NiAs2 contact on Si(111) by ML-r2SCAN with HSE06 band edges (remark: this method failed a lab check) -> barrier height ΦBn 0.6 eV
Ag3Sn on AlN(0001) by ML-r2SCAN with HSE06 band edges (remark: this method failed a lab check) -> barrier height ΦBn 2.0 eV
Fe contact on ZnSe(110) by ML-r2SCAN with HSE06 band edges (remark: this method failed a lab check) -> barrier height ΦBn 0.8 eV
NbNi3 on Ge(001) by ML-r2SCAN with HSE06 band edges (remark: this method failed a lab check) -> barrier height ΦBn 0.5 eV
LaZn on α-Ga2O3(0001) by ML-r2SCAN with HSE06 band edges (remark: this method failed a lab check) -> barrier height ΦBn 0.0 eV
YAs on AlN(0001) by ML-r2SCAN with HSE06 band edges (remark: this method failed a lab check) -> barrier height ΦBn 2.5 eV
HfGe2 contact on GaN(0001) by ML-r2SCAN with HSE06 band edges (remark: this method failed a lab check) -> barrier height ΦBn 0.4 eV
Ru2B3 contact on BP(001) by ML-r2SCAN with HSE06 band edges (remark: this method failed a lab check) -> barrier height ΦBn 1.2 eV
YIr contact on β-Ga2O3(100) by ML-r2SCAN with HSE06 band edges (remark: this method failed a lab check) -> barrier height ΦBn 0.1 eV
MgB2 contact on N-terminated diamond(001) by ML-r2SCAN with HSE06 band edges (remark: this method failed a lab check) -> barrier height ΦBn 3.4 eV
VCoSi contact on CdSe(000-1) by ML-r2SCAN with HSE06 band edges (remark: this method failed a lab check) -> barrier height ΦBn 0.2 eV
Sm contact on SiGe(110) by ML-r2SCAN with HSE06 band edges (remark: this method failed a lab check; 4f levels left out) -> barrier height ΦBn 0.6 eV
V2C contact on Si(001), with interfacial Ga by ML-r2SCAN with HSE06 band edges (remark: this method failed a lab check) -> barrier height ΦBn 0.5 eV
ScGa contact on Si(111), with interfacial Mg by ML-r2SCAN with HSE06 band edges (remark: this method failed a lab check) -> barrier height ΦBn 0.3 eV
Ti5Ge3 contact on GaAs(110) by ML-r2SCAN with HSE06 band edges (remark: this method failed a lab check) -> barrier height ΦBn 0.5 eV
ZrZn2 contact on Si(001), with interfacial Se by ML-r2SCAN with HSE06 band edges (remark: this method failed a lab check) -> barrier height ΦBn 0.2 eV
ZrIr3 on 3C-SiC(110) by ML-r2SCAN with HSE06 band edges (remark: this method failed a lab check) -> barrier height ΦBn 0.7 eV
YAg contact on Si(001), with interfacial P by ML-r2SCAN with HSE06 band edges (remark: this method failed a lab check) -> barrier height ΦBn 0.1 eV
LuSi contact on AlGaSb2(001) by ML-r2SCAN with HSE06 band edges (remark: this method failed a lab check) -> barrier height ΦBn 0.3 eV
MoP on Si(001), with segregated Ti by ML-r2SCAN with HSE06 band edges (remark: this method failed a lab check) -> barrier height ΦBn 0.5 eV
Au2Bi contact on InAlAs2(110) by ML-r2SCAN with HSE06 band edges (remark: this method failed a lab check) -> barrier height ΦBn 0.7 eV
Pd2Ga contact on InAlP2(110) by ML-r2SCAN with HSE06 band edges (remark: this method failed a lab check) -> barrier height ΦBn 1.2 eV
Zr2Ga contact on AlGaN2(0001) by ML-r2SCAN with HSE06 band edges (remark: this method failed a lab check) -> barrier height ΦBn 0.7 eV
Yb contact on AlGaN2(10-10) by ML-r2SCAN with HSE06 band edges (remark: this method failed a lab check) -> barrier height ΦBn 1.9 eV
Zr2Ni contact on AlGaAs2(001) by ML-r2SCAN with HSE06 band edges (remark: this method failed a lab check) -> barrier height ΦBn 0.8 eV
YCo3 contact on ZnS(001) by ML-r2SCAN with HSE06 band edges (remark: this method failed a lab check) -> barrier height ΦBn 0.8 eV
Ru2Si contact on ZnO(10-10) by ML-r2SCAN with HSE06 band edges (remark: this method failed a lab check) -> barrier height ΦBn -0.1 eV
V3Sb on InAlP2(110) by ML-r2SCAN with HSE06 band edges (remark: this method failed a lab check) -> barrier height ΦBn 1.0 eV
IrSn contact on ZnSe(110) by ML-r2SCAN with HSE06 band edges (remark: this method failed a lab check) -> barrier height ΦBn 1.1 eV
WNi4 contact on AlGaSb2(001) by ML-r2SCAN with HSE06 band edges (remark: this method failed a lab check) -> barrier height ΦBn 0.6 eV
SrVO3 contact on Ge(111) by ML-r2SCAN with HSE06 band edges (remark: this method failed a lab check) -> barrier height ΦBn 0.4 eV
TaC contact on 4H-SiC(000-1) by ML-r2SCAN with HSE06 band edges (remark: this method failed a lab check) -> barrier height ΦBn 0.2 eV